orthorhombic WGeO5 (Pnma); ML-r2SCAN; electronic permittivity 4.10
Ru (0001) (P63/mmc)/RbLaS2 (10-14) (R-3m) Schottky contact, fit 4; ML-r2SCAN+rVV10 with HSE06 band edges (remark: this method failed a lab check); electron barrier 0.69 eV